Estimated by a model fitted to DFT

Q: What does estimated HSE06 hybrid DFT give for an oxygen–copper defect pair (O_i–Cu_i) in zinc-blende ZnS?
A: The binding energy (positive if they attract) (Fermi level at the conduction band's bottom) is 0.38 eV.

Q: What does ML-predicted HSE06 hybrid DFT give for a sodium–sulfur defect pair (Na_i–S_O) in monoclinic hafnium oxide?
A: The binding energy (positive if they attract) (S_O(+4) + Na_i(+1) → S_O–Na_i(+5)) is -0.58 eV.

Task: estimate the surrogate HSE06 hybrid DFT result for a vacancy–zirconium defect pair (V_Ga–Zr_Zn) in IGZO (InGaZnO4) (#10) (ordered alloy phase).
Answer: binding energy (positive if they attract) (Fermi level at the conduction band's bottom) 2.4 eV

Task: estimate the estimated HSE06 hybrid DFT result for a chromium–lutetium defect pair (Cr_i–Lu_Zr) in monoclinic zirconia (remark: shallow levels aren't counted).
Answer: transition level above valence band (+1/0) 2.95 eV